None of the values below was calculated or measured; each is a machine-learned estimate of what the named method would yield. Some random noise has been added.

The ML-predicted r2SCAN number for the dopant segregation energy (best interface site relative to the semiconductor interior, negative if the interface is preferred) of the amorphous CaO/Si(001) heterointerface hosting the Hf interstitial (remark: an idealized interface; a learned potential made the glass) is -4.5 eV.
In this work, the work of separation (relaxed, with the impurity staying on whichever surface gives the lower energy) for TiN(001) on Ta-ended 211 MAX-type Ta2AlC(0001) with 14.3 atoms/nm² of Si where the two meet (remark: not checked against measurements) at the ML-predicted r2SCAN level is 0.91 J/m².
As for a dopant-vacancy complex of composition SNV in Si, the vacancy-dopant cluster binding energy (amount by which the neutral cluster lies below all its isolated neutral parts) with ML-predicted HSE06 comes out at 5.3 eV.
Turning to substitutional Mg sitting between the TiSb (relaxed from COD 1531830) film and the Si(001) surface (remark: an idealized interface), the ML-predicted r2SCAN segregation energy per atom (most stable interface position minus a position inside the semiconductor) amounts to about -2.34 eV.
The interfacial work of separation that ML-predicted r2SCAN assigns to an overlayer of Ir(111) on rutile-type OsO2(110) with B at 6.6 atoms per nm² at the buried interface (remark: not checked against measurements) is 2.8 J/m².
The value we adopt for the ML-predicted HSE06 pairwise binding energy of silicon containing Al occupying one Si site and an interstitial F atom as nearest neighbours (remark: all defects neutral) is 1.9 eV.
Checked the ML-predicted HSE06 complex binding energy (sum of the two neutral formation energies minus that of the neutral pair) for the nearest-neighbour configuration of the Ni_i defect and a single Ta atom replacing Ti in TiO2 (I41/amd) and got -0.1 eV.
The interstitial trapping energy (energy before capture minus energy after, neutral charge states throughout) for the vacancy-centred Si3V cluster in Ge with an extra Co atom between lattice sites attached, according to ML-predicted HSE06, is 4.3 eV.
The ML-predicted r2SCAN+rVV10 value of the relaxed separation work for the Sc(0001)/spinel-type MgAl2O4(001) stack with C at an areal density of 12.3 nm^-2 between the layers (remark: this method failed a lab check: a work of adhesion's change between two substrates) is 1.25 J/m2.
For a complex of an extra Co atom between lattice sites and substitutional Ca on the Si site at nearest-neighbour separation in Si, the defect binding energy (pair and separate parts all uncharged, positive means bound) at the ML-predicted HSE06 level of theory is 2.35 eV.
Next is the nearest-neighbour pair of substitutional La on the Ge site and one Al atom in an interstitial position in SiGe (F-43m) (remark: all defects neutral), where ML-predicted HSE06 puts the defect-pair binding energy at 2.52 eV.
